Surrogate-model predictions

SnO₂(110) with a LaPd₃(100) overlayer
functional: ML-estimated r²SCAN+rVV10
remark: this method failed a lab check: work of separation
interfacial work of separation: 2.27 J m⁻²

WSe₂(0001) with a Ga(001) overlayer
functional: ML-estimated r²SCAN+rVV10
remark: this method failed a lab check: work of separation
interfacial work of separation: 0.44 J m⁻²